Estimates for ideal, clean interfaces

Q: What does surrogate r2SCAN+rVV10 give for a Sc(0001) coating on ZrSi$_{2}$(001) (C49 type) (remark: this method has passed no lab check, and failed one on pairs that react)?
A: The work of separation is 3.1 J/m².

Q: What does surrogate r2SCAN+rVV10 give for R-3m Bi4Se3(0001) on Pm-3m TiRe(111)?
A: The work of separation is 2.75 J/m².

Task: estimate the surrogate r2SCAN+rVV10 result for PrMg$_{2}$(100) deposited on Pt$_{6}$Si$_{5}$(001).
Answer: work of separation 3.44 J/m²

Q: What does surrogate r2SCAN+rVV10 give for YCo$_{5}$(11$\bar{2}$1) deposited on Ni$_{3}$Se$_{2}$(01$\bar{1}$2)?
A: The work of separation is 1.98 J/m².

Task: estimate the surrogate r2SCAN+rVV10 result for P63/mmc Ti(0001) on F-43m CdTe(110) (remark: this method failed a lab check: work of separation).
Answer: work of separation 2 J/m²

Task: estimate the surrogate r2SCAN+rVV10 result for I4/mmm TiAl3(001) on P63/mmc Co(10-10).
Answer: work of separation 4.23 J/m²

Task: estimate the surrogate r2SCAN+rVV10 result for a Cu(001) coating on CeO$_{2}$(110) (fluorite type) (remark: this method failed a lab check: a work of adhesion's change between two substrates).
Answer: work of separation 1.3 J/m²

Task: estimate the surrogate r2SCAN+rVV10 result for KCuO$_{2}$(110) deposited on CuInS$_{2}$(101).
Answer: work of separation 0.61 J/m²

Task: estimate the surrogate r2SCAN+rVV10 result for Pm-3m MgAg(100) on I4/mcm Co2B(101).
Answer: work of separation 3 J/m²

Task: estimate the surrogate r2SCAN+rVV10 result for Rh(111) deposited on Au(110).
Answer: work of separation 2.93 J/m²

Q: What does surrogate r2SCAN+rVV10 give for CuAu(110) deposited on Ti$_{2}$AlC(0001)?
A: The work of separation is 4.41 J/m².

Task: estimate the surrogate r2SCAN+rVV10 result for Pm-3m ZrIr3(100) on P42/mnm MoO2(100).
Answer: work of separation 2.65 J/m²

Task: estimate the surrogate r2SCAN+rVV10 result for V$_{2}$B$_{3}$(010) deposited on TaN(10$\bar{1}$0) [P$\bar{6}$m2].
Answer: work of separation 5.27 J/m²

Task: estimate the surrogate r2SCAN+rVV10 result for CuInO$_{2}$(01$\bar{1}$2) deposited on HfSiO$_{4}$(100).
Answer: work of separation 1.45 J/m²

Task: estimate the surrogate r2SCAN+rVV10 result for Sr$_{3}$SnO(100) deposited on Cu$_{3}$Au(110).
Answer: work of separation 2.08 J/m²

Q: What does surrogate r2SCAN+rVV10 give for BaB$_{2}$Se$_{6}$(001) deposited on NaYS$_{2}$(0001)?
A: The work of separation is 0.28 J/m².

Q: What does surrogate r2SCAN+rVV10 give for Pm-3m VTc(110) on Cmmm Ta5B6(010)?
A: The work of separation is 6.29 J/m².

Task: estimate the surrogate r2SCAN+rVV10 result for CuGaS$_{2}$(101) deposited on BaGeF$_{6}$(11$\bar{2}$0).
Answer: work of separation 0.24 J/m²

Q: What does surrogate r2SCAN+rVV10 give for Ti$_{2}$GaN(0001) deposited on Rh(100)?
A: The work of separation is 6.48 J/m².

Q: What does surrogate r2SCAN+rVV10 give for P-3m1 Ta2C(0001) on I4122 CdAs2(100) (remark: this method failed a lab check: work of separation)?
A: The work of separation is 2.95 J/m².

Q: What does surrogate r2SCAN+rVV10 give for YZn(100) deposited on BaMg$_{2}$Sb$_{2}$(0001) (remark: this method failed a lab check: work of separation)?
A: The work of separation is 1.46 J/m².

Task: estimate the surrogate r2SCAN+rVV10 result for Nb$_{5}$N$_{6}$(0001) deposited on BeO(0001)A (remark: this method failed a lab check: work of separation).
Answer: work of separation 3.66 J/m²

Q: What does surrogate r2SCAN+rVV10 give for hexagonal YSi$_{2}$(11$\bar{2}$0) deposited on rhombohedral InSe(0001) (remark: this method failed a lab check: work of separation)?
A: The work of separation is 0.55 J/m².

Q: What does surrogate r2SCAN+rVV10 give for BaZnO$_{2}$(0001) deposited on PbF$_{2}$(110)?
A: The work of separation is 0.83 J/m².